crystal & symmetry & method & result \\
\hline
YCoB₄ & #55 & ML-r2SCAN & heat of formation with spin-orbit effects included -0.6 eV per atom \\
Lu₂Be₂SiO₇ & #113 & ML-r2SCAN+U+rVV10 & heat capacity per unit mass at constant volume and 298 K 0.39 J/g·K \\